{"formula": "Al₀.₈₆B₀.₀₉Si₀.₀₅O₁.₂₀₆N₀.₂₁₃ glass", "xc": "ML-r²SCAN+rVV10", "remark": "a learned potential made the glass", "density [g/cm³]": 3.03}
{"formula": "Al₅₄S₃₀Te₁₆ glass", "xc": "ML-r²SCAN+rVV10", "remark": "a learned potential made the glass", "density [g/cm³]": 3.34}